Rough figures, taken from calculations and perturbed at random.

Question: For Si on Hf's site next to interstitial Cu in monoclinic HfO2 (P21/c), what is the trap level E_t − E_v (+1/+2) in approximate DFT-r2SCAN? Answer: 1.64 eV.
Our approximate PBE0 estimate of the binding energy E_b (Si(N)⁺¹ + V(N)⁺¹ ⇌ (Si(N)-V(N))⁺², > 0 is attractive) for Si on N's site next to a vacancy of N in beta-Si3N4 (P63/m) is about 0.1 eV.
The approximate r2SCAN+rVV10 with HSE06 band edges number for the band offset CBM(Pr2O2Se) − CBM(SrF2) of a trigonal Pr2O2Se(0001)/cubic SrF2(111) heterostructure (remark: 4f levels left out) is -2.1 eV.
Note that the approximate DFT-HSE06 segregation energy from bulk GaN for interstitial Cu at the Al0.25Ga0.75N/GaN(0001) interface (areal density 2.85 × 10¹⁴ cm⁻²) is about -0.11 eV.
As for wide model 7 of the a-Ti0.50Si0.50/Si interface with Sn_Si in plane 3 (site 1, 4 Si in the first shell), the segregation energy relative to the bulk with approximate r2SCAN (VASP, relaxed, force limit: 0.01, spin orbit: False) comes out at 0.2 eV.
With the approximate DFT-r2SCAN functional, the E(Si site, 1st atomic layer of Si) − E(main interface site) for substitutional Be on Ge or Si sites at the Ge/Si(110) interface (areal density 1.59 × 10¹⁴ cm⁻²) works out to 0.60 eV.
